Surrogate-model predictions for known or invented materials (not calculations)

Q: What does ML-r²SCAN+rVV10 give for the KCl(100) (Fm$\bar{3}$m)/RuP$_2$(101) (Pnnm) interface?
A: The shortest distance across the interface is 2.75 Å.

Q: What does ML-r²SCAN+rVV10 give for the MgRh$_2$O$_4$(110) (Fd$\bar{3}$m)/Ca$_3$BiN(110) (Pm$\bar{3}$m) interface, lattice match 2?
A: The shortest distance across the interface is 2.08 Å.